## W$_2$Si$_3$As$_3$TeS$_3$ (P$\bar{6}$, #174), Te vacancy ($\mathrm{Vac_{Te}}$) diffusion, ion charge: 1, path: the easiest
ML-r2SCAN+rVV10 on a learned potential's paths results
activation energy for migration: 1.94 eV

## MgGeN$_2$ (Pna2$_1$, #33), diffusion of interstitial Mg, ion charge: 2, path: the easiest
ML-HSE06 on a learned potential's paths results
activation energy for migration: 0.60 eV

## Cd2TeSe (P-4m2), Cd migration by the vacancy mechanism, charge: 2, path: the easiest
ML-r2SCAN+rVV10 on a learned potential's paths results
activation energy for migration: 0.79 eV

## Ba$_3$MgS$_4$O$_{12}$ (P$\bar{1}$, #2), Mg vacancy ($\mathrm{Vac_{Mg}}$) diffusion, ion charge: 2, path: the easiest
ML-HSE06 on a learned potential's paths results
activation energy for migration: 1.76 eV

## cadmium mercury telluride (Cd$_3$HgTe$_4$) (P$\bar{4}$3m, #215), diffusion of interstitial Te, path: the easiest
ML-HSE06 on a learned potential's paths results
activation energy for migration: 0.27 eV

## calcium nickel oxide (CaNiO$_2$) (Cmcm, #63), Ca vacancy ($\mathrm{Vac_{Ca}}$) diffusion, ion charge: 2, path: the easiest
ML-r2SCAN+U on a learned potential's paths results
activation energy for migration: 1.15 eV

## silver ruthenium tin sulfide (Ag$_2$RuSnS$_4$) (I$\bar{4}$2m, #121), diffusion of interstitial Ag, ion charge: 1, path: the easiest
ML-r2SCAN on a learned potential's paths results
activation energy for migration: 0.11 eV

## indium bismuth oxide (InBiO$_3$) (Pnma, #62), diffusion of interstitial In, ion charge: 3, path: the easiest
ML-r2SCAN+rVV10 on a learned potential's paths results
activation energy for migration: 0.66 eV